Estimates for ideal, clean interfaces

cubic Ca (111) on top of orthorhombic AgCuS (001)
functional: estimated r2SCAN+rVV10
remark: this method failed a lab check: work of separation
interfacial work of separation: 2.6 J/m^2

cubic Pd₃Sn (111) on top of palmierite-type Ba₃P₂O₈ (0001)
functional: estimated r2SCAN+rVV10
remark: this method failed a lab check: work of separation
interfacial work of separation: 0.5 J/m^2

tetragonal TaO₂ (110) on top of rhombohedral Sb (0001)
functional: estimated r2SCAN+rVV10
interfacial work of separation: 0.5 J/m^2

In (101) bonded to B-terminated NbB₂ (0001)
functional: estimated r2SCAN+rVV10
remark: this method has passed no lab check, and failed one on pairs that react
interfacial work of separation: 1.8 J/m^2

tetragonal Ti₅Se₄ (110) on top of tetragonal VNi₃ (001)
functional: estimated r2SCAN+rVV10
interfacial work of separation: 2.2 J/m^2

tetragonal Dy₂O₂Te (101) on top of hexagonal MgTe (101̄0)
functional: estimated r2SCAN+rVV10
interfacial work of separation: 0.6 J/m^2

cubic MgAg (110) on top of B2 TiTc (111)
functional: estimated r2SCAN+rVV10
interfacial work of separation: 2.7 J/m^2

P6/mmm TiB2(0001) on R-3m CuRhO2(11-20)
functional: estimated r2SCAN+rVV10
remark: this method failed a lab check: work of separation
interfacial work of separation: 5.9 J/m^2

delafossite PtCoO₂ (011̄2) on top of hexagonal Be (101̄0)
functional: estimated r2SCAN+rVV10
interfacial work of separation: 2.9 J/m^2

Mg(0001) on NbB(010) (CrB structure)
functional: estimated r2SCAN+rVV10
remark: this method has passed no lab check, and failed one on pairs that react
interfacial work of separation: 2.6 J/m^2

hexagonal Mn₅Ge₃ (101̄0) on top of hexagonal Nb₃Se₄ (101̄0)
functional: estimated r2SCAN+rVV10
interfacial work of separation: 1.4 J/m^2

La (001) bonded to Ti₂N (110)
functional: estimated r2SCAN+rVV10
remark: this method has passed no lab check, and failed one on pairs that react
interfacial work of separation: 2.5 J/m^2

hexagonal MoC (101̄1) on top of B2 TbMg (100)
functional: estimated r2SCAN+rVV10
interfacial work of separation: 3.4 J/m^2

fcc Pb (111) on top of rhombohedral CaPtF₆ (011̄2)
functional: estimated r2SCAN+rVV10
remark: this method failed a lab check: work of separation
interfacial work of separation: 0.7 J/m^2

cubic LaZn (110) on top of anti-ThCr2Si2-type Gd₂BiO₂ (001)
functional: estimated r2SCAN+rVV10
interfacial work of separation: 2.2 J/m^2

tetragonal NbPd₃ (001) on top of α-Pt₂Si (100)
functional: estimated r2SCAN+rVV10
interfacial work of separation: 4.1 J/m^2

Pmn21 WTe2(001) on P63/mmc Mo2GaC(0001)
functional: estimated r2SCAN+rVV10
interfacial work of separation: 1.9 J/m^2

orthorhombic PdF₄ (100) on top of tetragonal Ca₃BN₃ (110)
functional: estimated r2SCAN+rVV10
interfacial work of separation: 4.9 J/m^2

Ba (110) bonded to tetragonal zirconia-type ZrO₂ (001)
functional: estimated r2SCAN+rVV10
remark: this method failed a lab check: a work of adhesion's change between two substrates
interfacial work of separation: 1.3 J/m^2

tetragonal Ba₄Sb₂O (001) on top of orthorhombic LaGaO₃ (100)
functional: estimated r2SCAN+rVV10
interfacial work of separation: 1.1 J/m^2

Cmcm V2B3(010) on P-3m1 La2O2Se(0001)
functional: estimated r2SCAN+rVV10
remark: this method failed a lab check: work of separation
interfacial work of separation: 1.8 J/m^2

L21 Co₂MnAl (111) on top of B2 PrMg (110)
functional: estimated r2SCAN+rVV10
interfacial work of separation: 3.2 J/m^2

fcc Ac (110) on top of Td-TaIrTe₄ (001)
functional: estimated r2SCAN+rVV10
interfacial work of separation: 1.2 J/m^2

delafossite PtCoO₂ (0001) on top of orthorhombic RbO (011)
functional: estimated r2SCAN+rVV10
remark: this method failed a lab check: work of separation
interfacial work of separation: 1.4 J/m^2

monoclinic ZrTe₃ (001) on top of anti-bixbyite Mg₃P₂ (100)
functional: estimated r2SCAN+rVV10
remark: this method failed a lab check: work of separation
interfacial work of separation: 0.4 J/m^2

hexagonal ZnO (101̄0) on top of cubic RbCl (100)
functional: estimated r2SCAN+rVV10
interfacial work of separation: 0.4 J/m^2

cubic Nb₃Al₂C (110) on top of tetragonal AlInAs₂ (100) [zincblende (110)]
functional: estimated r2SCAN+rVV10
remark: this method failed a lab check: work of separation
interfacial work of separation: 2.2 J/m^2

tetragonal Zr₃Ge (100) on top of cubic Laves phase YPt₂ (110)
functional: estimated r2SCAN+rVV10
interfacial work of separation: 3.8 J/m^2

cubic SrTl (111) on top of rhombohedral MgTiO₃ (011̄2)
functional: estimated r2SCAN+rVV10
remark: this method failed a lab check: work of separation
interfacial work of separation: 1.1 J/m^2

bcc K (100) on top of orthorhombic CaTiO₃ (100)
functional: estimated r2SCAN+rVV10
remark: this method failed a lab check: work of separation
interfacial work of separation: 0.7 J/m^2

MoSi2-type TaNi₂ (001) on top of rhombohedral Y₆WO₁₂ (011̄2)
functional: estimated r2SCAN+rVV10
remark: this method failed a lab check: work of separation
interfacial work of separation: 1.6 J/m^2

CsCl-type ThTe (111) on top of fcc Cu (111)
functional: estimated r2SCAN+rVV10
interfacial work of separation: 2.4 J/m^2